ML estimates

Q: What does ML-r²SCAN with HSE06 band edges give for a native K interstitial in trigonal CoKS2 in P-3m1 (at the allowed chemical potentials that minimize its formation energy) (remark: further charges may be stable)?
A: The formation energy with the Fermi level at midgap is 4.2 eV.

Q: What does ML-r²SCAN+rVV10 give for rhombohedral Ca8NPS3Se2 in R-3m?
A: The B_0 is 62 GPa.

Task: estimate the ML-r²SCAN+rVV10 with HSE06 band edges result for a substitutional Li impurity at the Sr site in rhombohedral Bi2Se4Sr in R-3m (at the allowed chemical potentials that minimize its formation energy) (remark: further charges may be stable).
Answer: formation energy with the Fermi level at midgap 0.0 eV

Q: What does ML-DFT (r2SCAN) give for the (001) surface of SrCd3O6 in Cmmm?
A: The surface energy σ is 0.6 J/m².

Q: What does ML-hybrid DFT (HSE06) give for a substitutional N impurity at the Te site in hexagonal MgTe in P6_3mc (remark: further charges may be stable)?
A: The ε(0/−) − E_v is 0.5 eV.

Task: estimate the ML-r²SCAN+rVV10 result for tetragonal Br4RaRb2 in I-42d.
Answer: m_h 4 m_e

Task: estimate the ML-r²SCAN+rVV10 result for amorphous Ge26Sb11Se63 (remark: a learned potential made the glass).
Answer: Young's modulus 17 GPa

Task: estimate the ML-r²SCAN+rVV10 result for the Sc(0001)/ML Bi2Te3 contact.
Answer: unrelaxed W_sep 3.7 J/m²

Q: What does ML-r²SCAN+rVV10 with HSE06 band edges give for a substitutional As impurity at the Se site in orthorhombic Ag2SeSnTe2 in Cmc2_1 (at the allowed chemical potentials that minimize its formation energy) (remark: further charges may be stable)?
A: The formation energy with the Fermi level at midgap is 0.6 eV.

Q: What does ML-r²SCAN+rVV10 give for a-B0.53Bi0.44Si0.03O1.515 (remark: a learned potential made the glass)?
A: The formation energy is -2.0 eV/atom.

Task: estimate the ML-hybrid DFT (HSE06) result for Ag2ScO4 in C2/c.
Answer: estimated electronic band gap 1.5 eV

Task: estimate the ML-DFT (r2SCAN) result for tetragonal PdPt2Y2 in P4/mbm.
Answer: B_0 121 GPa

Task: estimate the ML-hybrid DFT (HSE06) result for orthorhombic BiLa3S6 in Cmc2_1.
Answer: estimated electronic band gap 2.3 eV

Q: What does ML-r²SCAN+rVV10 give for I-42m Cu2ZnGeSe4(101) on Pnma LaInO3(001) (remark: this method failed a lab check)?
A: The separation work is 1.1 J/m².

Q: What does ML-DFT (r2SCAN) give for cubic B2BrLi8O10 in I2_13?
A: The m_h is 15 m_e.

Q: What does ML-DFT (r2SCAN) give for the (113) surface of Fe3AsO6 in Cm?
A: The IP is 5.8 eV.